Values estimated by a neural network for possibly hypothetical materials (not simulated directly)

* K2VOF5 [#107]: ML-r2SCAN + spin-orbit coupling valence-band spin-splitting coefficient α 0.048 eV Å